Compound  Space group  System  Method  Remark  Result
Ti3Ir on O-terminated diamond(001)  -  -  ML-r2SCAN with HSE06 band edges  this method failed a lab check  electron barrier 2.99 eV
RbZr₅H₃O₂Cl₄·2H₂O  P1  -  ML-r2SCAN and r2SCAN+rVV10  -  static permittivity 12.7
Ti₂Mn₃Si₄  Cmce  (021) slab  ML-DFT-PBEsol  -  work function 4.48 eV
CsB₄C₂N₃  C2/c  -  ML-DFT-HSE06  -  predicted band gap 2.35 eV
Fe₂CrO₅  Cmcm  -  ML-r2SCAN+U and PBEsol+U  -  static permittivity 24.2
Pd(100) contact to BiOI monolayer  -  -  ML-r2SCAN+rVV10  -  unrelaxed work of separation 1.08 J/m²
La₃Sn₄Ge₂Rh₂  I4₁/amd  -  ML-DFT-r2SCAN  -  resistivity at 300 K 65 μΩ cm
Nb(110) on TiC(001) (rock salt type)  -  -  ML-r2SCAN+rVV10  this method failed a lab check  work of separation 3.78 J/m²